Estimated by a model fitted to DFT

Task: estimate the ML-HSE06 result for Mg on Zr's site next to Y on Zr's site in monoclinic ZrO2 (space group P21/c) (remark: shallow levels aren't counted).
Answer: (0/+1) charge transition level above the VBM 0.62 eV